Estimated by a model fitted to DFT

[ML-HSE06 hybrid DFT] ferroelectric orthorhombic HfO₂, tellurium-beryllium pair (Te(O)–Be(Hf)): complex binding energy (positive if bound) for Fermi level at the host's own trapped hole's level = 3.53 eV
[ML-predicted HSE06 hybrid DFT] 3C-SiC, chromium-titanium pair (Crᵢ–Ti(C)): complex binding energy (positive if bound) for (Ti(C)-Crᵢ)³⁺ from Ti(C)⁺ + Crᵢ²⁺ = 0.57 eV